Machine-learning estimates, not calculations

## 4H-SiC [No. 186], N$_{\mathrm{Si}}$-Cu$_{\mathrm{i}}$
surrogate HSE results
binding energy (positive if they attract) (N_Si(+1) + Cu_i(+1) → N_Si–Cu_i(+2)): 0.23 eV

## corundum (Al$_2$O$_3$), B$_{\mathrm{Al}}$-Ca$_{\mathrm{Al}}$
ML-predicted HSE results
binding energy (positive if they attract) (B_Al(-2) + Ca_Al(-1) → B_Al–Ca_Al(-3)): -0.23 eV

## monoclinic HfO2 [P21/c], Mo on Hf's site next to interstitial C
surrogate HSE results
binding energy (positive if they attract) (Mo_Hf(+1) + C_i(0) → Mo_Hf–C_i(+1)): 0.96 eV

## diamond cubic Si [Fd-3m], interstitial Ni next to interstitial Ni
ML-HSE results
binding energy (positive if they attract) (Fermi level at the conduction band's bottom): 0.12 eV

## GaN, La$_{\mathrm{Ga}}$-Sn$_{\mathrm{Ga}}$
ML-estimated HSE results
binding energy (positive if they attract) (La_Ga(0) + Sn_Ga(+1) → La_Ga–Sn_Ga(+1)): 0 eV

## Ge, B$_{\mathrm{Ge}}$-Na$_{\mathrm{i}}$
ML-estimated HSE results
binding energy (positive if they attract) (Fermi level at the valence band's top): 0.26 eV

## monoclinic ZrO$_2$, B$_{\mathrm{Zr}}$-In$_{\mathrm{Zr}}$
estimated HSE results
binding energy (positive if they attract) (B_Zr(+1) + In_Zr(0) → B_Zr–In_Zr(+1)): 1.26 eV